This document contains no calculations or measurements, only machine-learned estimates of what each named method would give. Some random noise has been added.

With surrogate r2SCAN+rVV10, the relaxed work of separation (impurity left on the energetically preferred surface) for the Ir(001)/IrO2(101) (rutile structure) stack with a sheet density of 1.2e15 H atoms per cm² between the layers (remark: this method has passed no lab check, and failed one on pairs that react) is 1.6 J/m².
For a system consisting of a pair of adjacent defects in 4H-SiC comprising one H atom in place of a host C atom and an extra Pd atom between lattice sites, the surrogate HSE06 binding energy (energy released when two neutral defects form a neutral pair) is about 6.0 eV.
Entry for As on the Si sublattice placed at the Hf5Ge3-on-Si(110) interface (remark: an idealized interface): surrogate r2SCAN segregation energy (minimum dopant energy over interface sites minus its energy within the semiconductor) = -0.9 eV.
With exchange and correlation described by surrogate r2SCAN, the segregation energy for the Zn_Si substitutional defect at the junction of Re and Si(001) (remark: an idealized interface) is about -1.54 eV.
Q: What is the surrogate HSE06 binding energy (cost of moving the two defects far apart, all species neutral) for the nearest-neighbour configuration of the S interstitial and La substituting for C in C (Fd-3m)? A: about 3.7 eV.
What does surrogate r2SCAN give for the relaxed film-substrate work of separation of the Ni(111)-on-rutile-type RuO2(110) interface carrying O impurities at 8.9e14 cm⁻² (remark: not checked against measurements)? 0.9 J/m2.
